A machine-learned model estimated all of the following values to approximate the stated functional; they are not calculations or measurements. Some random noise has been added.

If you need the defect-pair binding energy (all species neutral, positive for attraction) for the nearest-neighbour pair of one H atom in place of a host N atom and the Co_i defect in bulk hexagonal BN, estimated HSE06 gives 5.8 eV.
If you need the binding energy (cost of moving the two defects far apart, all species neutral) for litharge-type SnO containing vanadium on the Sn sublattice and an extra Zr atom between lattice sites as nearest neighbours, estimated HSE06 gives -0.3 eV.
Note on the Na_i defect directly beside a vacancy on the S sublattice in ZnS (remark: all defects neutral): pairwise binding energy with estimated HSE06 is 2.15 eV.
The bulk-to-interface transfer energy (dopant energy at the best interface site minus that in the semiconductor) for Ge substituting for Si at the boundary between Si(111) and a film of LaGe (remark: an idealized interface), according to estimated r2SCAN, is -0.3 eV.
If estimated r2SCAN is used for Te at a site normally held by Ge at the plane of contact between Ti (hcp) and Ge(001) (remark: an idealized interface), the resulting best-site segregation energy is -2.9 eV.
Going by estimated r2SCAN, the segregation energy (dopant energy at the best interface site minus that inside the semiconductor) for an interface between Ta2AlC (MAX phase) and Si(111) containing the Zn interstitial (remark: an idealized interface) should be -1.42 eV.
The estimated HSE06 data give the stepwise interstitial binding energy for an extra O atom between lattice sites attached to a monovacancy with three Zn substituted in its first shell in germanium (remark: all defects neutral) as 2.7 eV.
Going by estimated r2SCAN+rVV10, the relaxed interfacial work of separation for the Nb(110)/Pb-ended tetragonal perovskite-type PbTiO3(100) interface with 0.89 ML of F (remark: this method failed a lab check: a work of adhesion's change between two substrates) should be 0.3 J/m².
Method: estimated r2SCAN; property: segregation energy (dopant energy at the best interface site minus that inside the semiconductor); structure: interstitial Ti at the interface of Ge(111) with an overlayer of Y5Ge3 (remark: an idealized interface); value: -3.0 eV.
